Calculated results with some random noise added

| Crystal | Symmetry | Case | Method | Remark | Result |
|---|---|---|---|---|---|
| BAs | - | +2 state of Mg on interstitial sites, zinc-blende | approximate HSE06 | - | diffusion barrier (in all three dimensions) 2.23 eV |
| LiTaO3 | R3c | C_O bound to a nearest-neighbour O vacancy in charge state 0, rhombohedral | approximate r2SCAN | The lowest form's or the saddle's largest moves, in the smaller cell and then in HSE06, add up to over 0.8 Å, so HSE06's value is less sure | hopping barrier for long-range diffusion (within the (0 0 1) plane) 1.64 eV |
| bulk hexagonal BN | - | Sb interstitial, q = -1 | approximate r2SCAN | The lowest form's or the saddle's largest moves, in the smaller cell and then in HSE06, add up to over 0.8 Å, so HSE06's value is less sure | migration enthalpy (within the (0 0 1) plane) 0.35 eV |
| ZnTe | F-43m | Mg hopping via vacancies, zinc-blende, on Zn's site, paired with a vacancy of Zn, charge -2 | approximate r2SCAN | - | long-range migration barrier (in all three dimensions) 1.67 eV |